Surrogate-model predictions

With surrogate HSE06, we obtain for a nearest-neighbor pair of substitutional Ti on the Hf sublattice and an As atom occupying a Hf site in monoclinic HfO2 a binding energy (positive if they attract) (As_Hf(-1) + Ti_Hf(0) → As_Hf–Ti_Hf(-1)) of 0.2 eV.